Estimates for ideal, clean interfaces

Q: What does surrogate r²SCAN+rVV10 give for cubic LaZn(111) on top of tetragonal TiSb$_2$(112)?
A: The separation work is 2.3 J/m^2.

Task: estimate the surrogate r²SCAN+rVV10 result for trigonal CaCd$_2$Sb$_2$(0001) on top of rhombohedral BaTiO$_3$(11$\bar{2}$0).
Answer: separation work 0.7 J/m^2

Q: What does surrogate r²SCAN+rVV10 give for Td-WTe$_2$(001) on top of tetragonal PdHg(101)?
A: The separation work is 0.8 J/m^2.

Task: estimate the surrogate r²SCAN+rVV10 result for I-42d MgGeP2(110) on P-3m1 Nd2O3(0001).
Answer: separation work 1 J/m^2

Task: estimate the surrogate r²SCAN+rVV10 result for fcc Ag(100) on top of cubic CoSi$_2$(111).
Answer: separation work 2.2 J/m^2

Task: estimate the surrogate r²SCAN+rVV10 result for Fm-3m Co2MnSi(111) on Cmce Ga(001).
Answer: separation work 3.5 J/m^2

Q: What does surrogate r²SCAN+rVV10 give for cubic V$_3$Sn(111) on top of tetragonal WSi$_2$(110)?
A: The separation work is 4.1 J/m^2.

Q: What does surrogate r²SCAN+rVV10 give for fluorite ThO$_2$(110) on top of cubic Si(100)?
A: The separation work is 1.2 J/m^2.

Q: What does surrogate r²SCAN+rVV10 give for C15 NdPt$_2$(111) on top of bcc Cr(100)?
A: The separation work is 3.1 J/m^2.

Q: What does surrogate r²SCAN+rVV10 give for kagome CoSn(0001) on top of C15 PrMg$_2$(100)?
A: The separation work is 3 J/m^2.

Task: estimate the surrogate r²SCAN+rVV10 result for the Ti-terminated Ti$_3$SiC$_2$(0001)–CoAl(110) interface (remark: this method has passed no lab check, and failed one on pairs that react).
Answer: ideal work of separation (W$_{sep}$) 4.7 J/m^2

Q: What does surrogate r²SCAN+rVV10 give for tetragonal NbP(103) on top of rhombohedral RbNdS$_2$(10$\bar{1}$1) (remark: this method failed a lab check: work of separation)?
A: The separation work is 0.5 J/m^2.